Estimates for ideal, clean interfaces

* ZnAs(010)/trigonal SiO2(10-10) junction: estimated r²SCAN+rVV10 separation work 1.65 J m⁻²
* TiAl(101) on V-ended SrVO3(001) (cubic perovskite structure): estimated r²SCAN+rVV10 (remark: this method has passed no lab check, and failed one on pairs that react) ideal work of separation (W_sep) 2.54 J m⁻²
* InGaSb2(100) [zincblende (110)]/InNbO4(110) junction: estimated r²SCAN+rVV10 separation work 0.8 J m⁻²
* Ag(100)/Sn(110) junction: estimated r²SCAN+rVV10 separation work 1.62 J m⁻²
* ThP(100)/Mo(110) junction: estimated r²SCAN+rVV10 separation work 2.92 J m⁻²
* AgBr(110)/ZnAl2Te4(100) junction: estimated r²SCAN+rVV10 separation work 0.42 J m⁻²
* P63/mmc V2AlC(0001) on I4/mcm Ir3Si(001): estimated r²SCAN+rVV10 separation work 6.47 J m⁻²
* IrO2(101)/hexagonal CdSe(10-10) junction: estimated r²SCAN+rVV10 (remark: this method failed a lab check: work of separation) separation work 0.9 J m⁻²
* YbIn(110)/Sn(110) junction: estimated r²SCAN+rVV10 separation work 1.56 J m⁻²
* Au(111)–SiO2(101) (α-cristobalite type) interface: estimated r²SCAN+rVV10 (remark: this method failed a lab check: a work of adhesion's change between two substrates) ideal work of separation (W_sep) 0.34 J m⁻²
* Mo(110)/Cr(100) junction: estimated r²SCAN+rVV10 separation work 3.79 J m⁻²
* monoclinic MoO2(100)/KTbS2(10-14) junction: estimated r²SCAN+rVV10 (remark: this method failed a lab check: work of separation) separation work 0.89 J m⁻²